PdHg2Tl2Cl8 (C2/m, no. 12); ML-r²SCAN+rVV10; vibrational free energy (100 K) 13.3 meV/atom
Au12In4SrBa (P2, no. 3); ML-DFT (r2SCAN); plasmonic quality −ε1/ε2 at 633 nm 0.85